Approximate values: calculated results with some random noise added.

The binding energy of the complex (F_{O}× + Sn_{Si}× -> (F_{O}–Sn_{Si})×, positive = bound) that approximate PBE0 assigns to F on O's site next to Sn on Si's site in α-quartz SiO2 (P3221) (remark: the host may rearrange around F_O(0)) is about 2.26 eV.
We consider Cl on S's site next to F on S's site in 2H-MoS2 (P63/mmc) (remark: Cl_S–F_S(+2) has its parts in two layers), for which the approximate HSE06 binding energy of the complex (Cl_{S}• + F_{S}• -> (Cl_{S}–F_{S})••, positive = bound) is 0.2 eV.
Applied to S on O's site next to interstitial Li in beta-Ga2O3 (C2/m), approximate r2SCAN gives the binding energy of the complex (S_{O}× + Li_{i}• -> (S_{O}–Li_{i})•, positive = bound) as about -0.34 eV.
The binding energy of the complex (Mg_{Sc}′ + H_{i}′ -> (Mg_{Sc}–H_{i})′′, positive = bound) for the H–Mg complex (H_{i}–Mg_{Sc}) in cubic scandia (#206), according to approximate PBE0, is -0.29 eV.
The entry for Ga on Hf's site next to Sr on Hf's site in HfZrO4 (Pc, an ordered alloy) (remark: the host may rearrange around Ga_Hf–Sr_Hf(0); the host may rearrange around Ga_Hf(+1); the host may rearrange around Sr_Hf(+2)) records the approximate HSE06 binding energy of the complex (Fermi level at the host's own trapped hole's level, positive = bound) as about 0.25 eV.
For the P–N complex (P_{Si}–N_{O}) in hafnium orthosilicate (#141) (remark: N_O–P_Si(+5) may not be converged), the approximate PBE0 binding energy of the complex (N_{O}•••• + P_{Si}• -> (N_{O}–P_{Si})•••••, positive = bound) is about -0.46 eV.
